# Neural-network predictions for possibly hypothetical materials

[ML-r2SCAN meta-GGA] V2NiSe2O10 (space group I-4), Ni and Se on each other's sites, charge: 0: formation energy of a close antisite pair = 2.41 eV
[ML-r2SCAN meta-GGA] Na2ZrTeO6 (space group R3), single Zr ↔ Na site swap, charge: 0: formation energy of a close antisite pair = 2.53 eV